Rough figures, taken from calculations and perturbed at random

With approximate HSE06 hybrid DFT, we obtain for a defect pair of Hf-site In and Hf-site Nb in baddeleyite-type HfO2 a (0/+) CTL above the VBM of 0.45 eV.